indium(101)/sodium chloride (001) (rock salt structure) was studied in ML-r²SCAN+rVV10 (remark: this method failed a lab check), where its work of adhesion (at most twice the metal's surface energy) equals 0.250 J/m².